{"formula": "Al2Ba2CaP4", "sg": "C2/m", "case": "at a temperature of 300 K", "xc": "ML-r²SCAN", "isotopically pure lattice thermal conductivity [W/(m K)]": 4}
{"formula": "ZnBeTe2", "sg": "P-4m2", "xc": "ML-r2SCAN and r2SCAN+rVV10", "electronic permittivity": 7.4}
{"formula": "Na contact on diamond(111)", "xc": "ML-r²SCAN", "interface energy [J/m²]": 3.9}
{"formula": "(21-31)-oriented GeTi2 surface", "sg": "P-62m", "xc": "ML-r²SCAN", "surface energy [J/m²]": 2.1}
{"formula": "K3MnN3O11P4", "sg": "Cm", "xc": "ML-r²SCAN", "static dielectric constant": 6.5}
{"formula": "Co3Cs4F12Ga", "sg": "Im-3", "xc": "ML-r²SCAN", "estimated band gap [eV]": 1.5}
{"formula": "DyFe2Ga", "sg": "Fm-3m", "xc": "ML-GGA-PBEsol", "remark": "4f levels left out", "estimated band gap [eV]": 0.0}
{"formula": "(01-15)-oriented AgCd2Ga9Ge3Lu6 surface", "sg": "P-3m1", "xc": "ML-GGA-PBEsol", "work function [eV]": 4.1}
{"formula": "a-GaAsTe (atomic ratio Ga:As:Te = 25:5:70)", "xc": "an ML model of a learned potential", "density [g/cm³]": 5.3}
{"formula": "FeCoSi metallic glass (atomic ratio Fe:Co:Si = 61:16:23)", "xc": "ML-r²SCAN", "remark": "a learned potential made the glass", "formation energy [eV/atom]": -0.1}
{"formula": "a-Ti18.7Si8.6B7.3O65.5", "xc": "ML-r2SCAN with HSE06's shift", "remark": "a learned potential made the glass; this method failed a lab check", "estimated Tauc gap [eV]": 4.4}
{"formula": "P-3m1 SiTe2(0001) on F-43m NbFeSb(110)", "xc": "ML-r2SCAN+rVV10 with HSE06 band edges", "remark": "this method failed a lab check", "electron barrier [eV]": 0.5}